Machine-learning estimates, not calculations

formula & functional & remark & work of separation (WoS) [J m-2] \\
\hline
Pd5B2(201) [C2/c]/V2GaC(0001) [P63/mmc] interface & ML-r2SCAN+rVV10 & - & 4.61 \\
NiSi(001) [Pnma]/TaN(100) [Fm-3m] interface & ML-r2SCAN+rVV10 & - & 2.31 \\
LaZn5(0001) [P6/mmm]/Nb5N6(0001) [P63/mcm] interface & ML-r2SCAN+rVV10 & - & 2.71 \\
TiAl(101) [P4/mmm]/DyNiSb(110) [F-43m] interface & ML-r2SCAN+rVV10 & this method failed a lab check: work of separation & 2.5 \\